Surrogate-model predictions

{"formula": "Pm-3m KZnF3 (110) with an Ibam SiSe2 (010) overlayer", "xc": "ML-r2SCAN+rVV10", "ideal work of separation (W_sep) [J/m2]": 0.21}
{"formula": "P4_2/mnm IrO2 (101) with a P2_12_12 Pd7Se4 (010) overlayer", "xc": "ML-r2SCAN+rVV10", "ideal work of separation (W_sep) [J/m2]": 1.62}
{"formula": "P2_12_12_1 BaGeO3 (001) with a Pnma IrGe (001) overlayer", "xc": "ML-r2SCAN+rVV10", "remark": "this method failed a lab check: work of separation", "ideal work of separation (W_sep) [J/m2]": 1.05}
{"formula": "P4/nmm SmSF (001) with a R-3m PtCoO2 (0001) overlayer", "xc": "ML-r2SCAN+rVV10", "remark": "this method failed a lab check: work of separation", "ideal work of separation (W_sep) [J/m2]": 2.68}
{"formula": "Fm-3m LiCl (100) with a Pm-3m KZnF3 (100) overlayer", "xc": "ML-r2SCAN+rVV10", "ideal work of separation (W_sep) [J/m2]": 0.52}
{"formula": "Ta (110) bonded to LiAlO2 (100) (γ-LiAlO2 structure)", "xc": "ML-r2SCAN+rVV10", "remark": "this method failed a lab check: a work of adhesion's change between two substrates", "separation work [J/m2]": 1.21}
{"formula": "P-3m1 MgBr2 (0001) with a P6_3/mmc Hf (10-11) overlayer", "xc": "ML-r2SCAN+rVV10", "remark": "this method failed a lab check: work of separation", "ideal work of separation (W_sep) [J/m2]": 0.37}
{"formula": "Fm-3m Au (111) with a P4/mmm Sr2Nb5O9 (001) overlayer", "xc": "ML-r2SCAN+rVV10", "ideal work of separation (W_sep) [J/m2]": 1.62}
{"formula": "Fd-3m ScNi2 (100) with a P4_132 Nb3Al2C (100) overlayer", "xc": "ML-r2SCAN+rVV10", "ideal work of separation (W_sep) [J/m2]": 4.17}
{"formula": "Pm-3m LaPb3 (111) with a R-3m Pt2Te3 (0001) overlayer", "xc": "ML-r2SCAN+rVV10", "ideal work of separation (W_sep) [J/m2]": 0.81}
{"formula": "P-62m CaP (10-10) with a Fm-3m HfC (100) overlayer", "xc": "ML-r2SCAN+rVV10", "remark": "this method failed a lab check: work of separation", "ideal work of separation (W_sep) [J/m2]": 1.2}
{"formula": "Fm-3m PbTe (110) with an I4/mcm Nb5Ge3 (110) overlayer", "xc": "ML-r2SCAN+rVV10", "remark": "this method failed a lab check: work of separation", "ideal work of separation (W_sep) [J/m2]": 1.96}
{"formula": "Fm-3m Ir(100) on R-3m Sb(0001)", "xc": "ML-r2SCAN+rVV10", "ideal work of separation (W_sep) [J/m2]": 2.39}
{"formula": "Fm-3m Pt (111) with a P6_3/mmc TiSe (10-10) overlayer", "xc": "ML-r2SCAN+rVV10", "ideal work of separation (W_sep) [J/m2]": 2.87}
{"formula": "Pnnm OsAs2 (010) with an I-42d CuInSe2 (103) overlayer", "xc": "ML-r2SCAN+rVV10", "ideal work of separation (W_sep) [J/m2]": 1.07}
{"formula": "P63/mmc Ti(10-10) on I4/mmm TiGa3(101)", "xc": "ML-r2SCAN+rVV10", "ideal work of separation (W_sep) [J/m2]": 4.17}
{"formula": "I4/mmm VNi3 (112) with a Pnnm PtGe2 (110) overlayer", "xc": "ML-r2SCAN+rVV10", "ideal work of separation (W_sep) [J/m2]": 3.08}
{"formula": "Pnma IrGe(001) on Fm-3m MnS(100)", "xc": "ML-r2SCAN+rVV10", "remark": "this method failed a lab check: work of separation", "ideal work of separation (W_sep) [J/m2]": 1.11}
{"formula": "Im-3m Nb (100) with a P4_2/mnm Ti2N (110) overlayer", "xc": "ML-r2SCAN+rVV10", "ideal work of separation (W_sep) [J/m2]": 3.71}
{"formula": "I4/mmm MoSi2 (101) with a Pm-3m ScAl3 (100) overlayer", "xc": "ML-r2SCAN+rVV10", "ideal work of separation (W_sep) [J/m2]": 2.79}
{"formula": "Pm-3m AuZn(111) on C2/m TiO(20-1)", "xc": "ML-r2SCAN+rVV10", "ideal work of separation (W_sep) [J/m2]": 2.36}
{"formula": "P212121 ZnO2H2(001) on Fm-3m HfO2(110)", "xc": "ML-r2SCAN+rVV10", "ideal work of separation (W_sep) [J/m2]": 1.73}
{"formula": "Hf(0001) on B-ended TiB2(0001) (aluminium diboride structure)", "xc": "ML-r2SCAN+rVV10", "remark": "this method has passed no lab check, and failed one on pairs that react", "separation work [J/m2]": 7.87}
{"formula": "Fm-3m NbN(100) on I-42m Ag2BaGeS4(001)", "xc": "ML-r2SCAN+rVV10", "remark": "this method failed a lab check: work of separation", "ideal work of separation (W_sep) [J/m2]": 0.98}